Crystal  Method  Remark  Young's modulus [GPa]
Ta2O5-Y2O3 glass (37 mol% Y2O3, balance Ta2O5)  ML-r2SCAN+rVV10  a learned potential made the glass  101
Sr52N48 glass (2.712 g/cm3)  ML-r2SCAN+rVV10  a learned potential made the glass  65
amorphous Fe65Ni26B9  ML-r2SCAN  a learned potential made the glass; the modulus is about 15% above a fully relaxed glass's  144
amorphous Hf oxynitride with 12% N  ML-r2SCAN+rVV10  a learned potential made the glass  157
Ni59H41 glass (2.308 g/cm3)  ML-r2SCAN+rVV10  a learned potential made the glass  153
Si0.68Ge0.32O1.63N0.24 glass  ML-r2SCAN+rVV10  a learned potential made the glass  74
Se59Ge22Ga19 glass  ML-r2SCAN+rVV10  a learned potential made the glass  28.4
amorphous Zr63Al16Y11Ta10 oxide  ML-r2SCAN+rVV10  a learned potential made the glass  134
Ti0.65Hf0.35O1.63N0.24 glass  ML-r2SCAN+rVV10  a learned potential made the glass  144
amorphous Co82Y10Mo8  ML-r2SCAN  a learned potential made the glass; the modulus is about 15% above a fully relaxed glass's  126
La2O3-ZrO2-Al2O3 glass (32.6 mol% La2O3 and 9.2 mol% Al2O3, balance ZrO2)  ML-r2SCAN+rVV10  a learned potential made the glass  103
Si0.7Zr0.3O1.36N0.43 glass  ML-r2SCAN+rVV10  a learned potential made the glass  107
amorphous Fe81La19 oxide  ML-r2SCAN+rVV10  a learned potential made the glass  93
amorphous Co79Fe7Zr9B5  ML-r2SCAN  a learned potential made the glass; the modulus is about 15% above a fully relaxed glass's  147
Ge42Te40In18 glass  ML-r2SCAN+rVV10  a learned potential made the glass  37.2
P2O5/Nb2O5-doped ZrO2 glass (3.1 mol% P2O5 and 1.6 mol% Nb2O5)  ML-r2SCAN+rVV10  a learned potential made the glass  131
Se47Sb45Ge8 glass  ML-r2SCAN+rVV10  a learned potential made the glass  22.3
amorphous Ni31Ga31Hf27Zr11 oxide  ML-r2SCAN+rVV10  a learned potential made the glass  123
B0.81H0.19 glass (2.136 g/cm3)  ML-r2SCAN+rVV10  a learned potential made the glass  278
Si0.77Mg0.23O0.69N0.72 glass  ML-r2SCAN+rVV10  a learned potential made the glass  159
Zr68Ta23Cu9 glass  ML-r2SCAN  a learned potential made the glass; the modulus is about 15% above a fully relaxed glass's  73
amorphous Ag94Si6 oxide  ML-r2SCAN+rVV10  a learned potential made the glass  57
amorphous Al90B10 oxide  ML-r2SCAN+rVV10  a learned potential made the glass  155
B2O3-ZrO2-P2O5-Al2O3 glass (31.9 mol% ZrO2, 12.6 mol% P2O5 and 12.6 mol% Al2O3, balance B2O3)  ML-r2SCAN+rVV10  a learned potential made the glass  60
Al2O3-P2O5-Na2O glass (38 mol% P2O5 and 6 mol% Na2O, balance Al2O3)  ML-r2SCAN+rVV10  a learned potential made the glass  80
W76Si24 glass  ML-r2SCAN  a learned potential made the glass; the modulus is about 15% above a fully relaxed glass's  234
Se54Te25As21 glass  ML-r2SCAN+rVV10  a learned potential made the glass  15.6
SiO2-B2O3-SrO glass (24.2 mol% B2O3 and 7.5 mol% SrO, balance SiO2)  ML-r2SCAN+rVV10  a learned potential made the glass  45.9
Te40Se28Ge22S10 glass  ML-r2SCAN+rVV10  a learned potential made the glass  17.2
amorphous Sb31Ge14Te55  ML-r2SCAN+rVV10  a learned potential made the glass  22.1
Al2O3-BaO-SiO2 glass (34.8 mol% SiO2 and 24.2 mol% Al2O3, balance BaO)  ML-r2SCAN+rVV10  a learned potential made the glass  63
BaO/B2O3-doped SiO2 glass (10.4 mol% BaO and 4.2 mol% B2O3)  ML-r2SCAN+rVV10  a learned potential made the glass  55